Machine-learning estimates, not calculations

Within surrogate HSE06, a nearest-neighbor pair of interstitial nitrogen and a Na_B substitution in zinc-blende BAs (remark: shallow levels aren't counted) is found to have a charge transition level (0/-1) below the conduction band minimum of 1.19 eV.